crystal	space group	case	method	remark	result
Cu3PSe4	I-42m	Pm on Cu's site, in the growth that favours it most	ML-r2SCAN with HSE06 band edges	further charges may be stable	formation energy ΔE$_f$ with the Fermi level at the center of the bandgap 3.00 eV
Ba2CaTe3	P1	-	ML-HSE06	-	estimated electronic band gap 2.26 eV
amorphous Si$_{0.35}$Ta$_{0.28}$Sn$_{0.23}$Al$_{0.14}$O$_{2.07}$	-	-	ML-r2SCAN	a learned potential made the glass	DC dielectric constant 9.1
film of crystalline Ir$_3$Tc on a-HfO$_2$	-	-	ML-r2SCAN	a learned potential made the glass; this method failed a lab check	effective gate work function φ$_m$,eff 4.83 eV
Rb2KVF6	C2/m	-	ML-r2SCAN+U+rVV10	-	effective mass of electrons 35 m0
Mg$_2$BC (0001) surface	R3m	-	ML-RPBE	-	DFT (RPBE) adsorption energy for N* -0.48 eV
Sr$_2$Ti$_3$Ga$_3$	Pmn2$_1$	-	ML-r2SCAN	-	intraband plasma frequency 1.25 eV
Sr$_7$PtGa$_{16}$S$_{16}$Hg$_{16}$ (001) surface	P2	-	ML-r2SCAN	-	γ$_{surf}$ 0.32 J/m2